{"formula": "YBiS3", "sg": "R-3", "case": "at 300 K", "xc": "ML-DFT-r2SCAN", "lattice thermal conductivity (c) [W/(m K)]": 2.08}